Surrogate-model predictions

Within ML-predicted DFT-HSE06, an Al(Si)-F(C) pair in 4H-silicon carbide (remark: shallow levels aren't counted) is found to have a (+2/0) charge transition level above the VBM of 1.56 eV.
Within ML-DFT-HSE06, a Cl(As)-Na(i) pair in zinc-blende boron arsenide is found to have an E_bind ((Cl(As)–Na(i))′ from Cl(As)× + Na(i)• + 2 e⁻, energy cost of separating the pair) of 0.77 eV.
Within ML-DFT-HSE06, a C(O)-Ti(Sc) pair in cubic scandium oxide (remark: shallow levels aren't counted) is found to have a (+1/-1) charge transition level above the VBM of 3.02 eV.
Zr on Ga's site next to a vacancy of As in zinc-blende GaAs (F-43m) was studied in surrogate DFT-HSE06 (remark: shallow levels aren't counted), where its (0/-1) charge transition level above the VBM equals 1.08 eV.
Within estimated DFT-HSE06, an As(O)-O(i) pair in monoclinic gallium oxide is found to have an E_bind ((As(O)–O(i))••••• from As(O)•••• + O(i)•, energy cost of separating the pair) of 2.11 eV.
Within estimated DFT-HSE06, an As(Be)-F(i) pair in wurtzite beryllium oxide (remark: shallow levels aren't counted) is found to have a (-2/-4) charge transition level above the VBM of 8.91 eV.
A Ca(Al)-Zn(Al) pair in rhombohedral perovskite lanthanum aluminate was studied in ML-DFT-HSE06, where its E_bind (n-type limit, EF = Ec, energy cost of separating the pair) equals -0.13 eV.
A V(S)-Cu(i) pair in molybdenite (molybdenum disulfide) (P63/mmc) was studied in estimated DFT-HSE06, where its E_bind ((V(S)–Cu(i))× from V(S)′ + Cu(i)•, energy cost of separating the pair) equals 1.44 eV.
A V(Hf)-Na(i) pair in HZO (Pc) (an ordered alloy) was studied in ML-DFT-HSE06 (remark: shallow levels aren't counted), where its (+1/0) charge transition level above the VBM equals 1.36 eV.
Within ML-DFT-HSE06, a Zr(Al)-Cr(i) pair in alpha-alumina (R-3c) is found to have an E_bind (neutral pair from neutral constituents, energy cost of separating the pair) of 1.34 eV.
Within ML-estimated DFT-HSE06, an As(Te)-Fe(i) pair in cadmium telluride is found to have an E_bind ((As(Te)–Fe(i))• from As(Te)′ + Fe(i)••, energy cost of separating the pair) of 1.01 eV.
Interstitial Pd diffusion in zinc telluride (charge state +1) was studied in ML-DFT-r2SCAN, where its migration barrier equals 0.28 eV.
Within ML-estimated DFT-r2SCAN, interstitial P diffusion in rhombohedral yttrium oxyfluoride (charge state +1) is found to have a migration barrier of 1.21 eV.
Within surrogate DFT-HSE06, Na on Mg's site next to Y on Mg's site in MgO (Fm-3m) is found to have an E_bind (EF = Ev + Eg/2, energy cost of separating the pair) of 0.43 eV.
Interstitial Cr diffusion in orthorhombic disilicon dinitride oxide (charge state 0) was studied in estimated DFT-r2SCAN, where its migration barrier equals 0.45 eV.
Within surrogate DFT-HSE06, a K(i)-Mn(i) pair in aluminum nitride is found to have an E_bind ((K(i)–Mn(i))•••• from K(i)• + Mn(i)•••, energy cost of separating the pair) of -1.12 eV.
N on O's site next to a vacancy of Hf in monoclinic HfO2 (P21/c) was studied in ML-DFT-HSE06, where its E_bind (neutral pair from neutral constituents, energy cost of separating the pair) equals 4.17 eV.
Within ML-DFT-r2SCAN, diffusion of the Li(B)-V(B) complex in zinc-blende boron nitride (charge state -5) is found to have a migration barrier of 3.23 eV.
A Cu(Zn)-Zr(Zn) pair in zinc oxide was studied in estimated DFT-HSE06 (remark: shallow levels aren't counted), where its (+2/+1) charge transition level above the VBM equals 1.85 eV.
A Ga(Si)-Re(Si) pair in hafnon (hafnium silicate) was studied in ML-estimated DFT-HSE06, where its E_bind ((Ga(Si)–Re(Si))•• from Ga(Si)′ + Re(Si)•••, energy cost of separating the pair) equals 0.98 eV.
An Al(Zr)-Ni(Zr) pair in monoclinic zirconia (P21/c) was studied in ML-estimated DFT-HSE06, where its E_bind ((Al(Zr)–Ni(Zr))′ from Al(Zr)′ + Ni(Zr)×, energy cost of separating the pair) equals 0.56 eV.
Within surrogate DFT-HSE06, an O(Si)-Te(Si) pair in silicon is found to have an E_bind ((O(Si)–Te(Si))•• from O(Si)× + Te(Si)••, energy cost of separating the pair) of 1.99 eV.
B on C's site next to a vacancy of C in C (Fd-3m) was studied in surrogate DFT-HSE06, where its E_bind (p-type limit, EF = Ev, energy cost of separating the pair) equals 3.79 eV.
A Ba(Ge)-Hf(Ge) pair in rutile germanium dioxide was studied in ML-DFT-HSE06, where its E_bind (n-type limit, EF = Ec, energy cost of separating the pair) equals 0.21 eV.
An Al(In)-S(O) pair in bixbyite indium oxide (Ia-3) was studied in estimated DFT-HSE06, where its E_bind (Fermi level at the host's own trapped hole's level, energy cost of separating the pair) equals 0.85 eV.
Fe on Si's site next to Hf on Si's site in beta-Si3N4 (P63/m) was studied in ML-predicted DFT-HSE06, where its E_bind ((Fe(Si)–Hf(Si))′ from Fe(Si)′ + Hf(Si)×, energy cost of separating the pair) equals 0.2 eV.
Co migration by the interstitial mechanism in LiTaO3 (R3c) (rhombohedral, charge +1) was studied in ML-DFT-r2SCAN, where its migration barrier equals 1.39 eV.
Interstitial Se diffusion in tetragonal strontium titanate (charge state +4) was studied in estimated DFT-r2SCAN, where its migration barrier equals 1.35 eV.
A Mg(Cu)-P(O) pair in cuprite cuprous oxide was studied in surrogate DFT-HSE06, where its E_bind (p-type limit, EF = Ev, energy cost of separating the pair) equals 0.16 eV.
A Mg(Ga)-V(Ga) pair in CuAu-I ordered InGaAs2 (an ordered alloy) was studied in ML-predicted DFT-HSE06 (remark: shallow levels aren't counted), where its (-1/-2) charge transition level above the VBM equals 0.24 eV.
Diffusion of the Ba(W)-V(W) complex in tungsten was studied in ML-predicted DFT-r2SCAN, where its migration barrier equals 2.26 eV.
O migration by the interstitial mechanism in GaSb (F-43m) (zinc-blende, charge -2) was studied in ML-predicted DFT-HSE06, where its migration barrier equals 1.53 eV.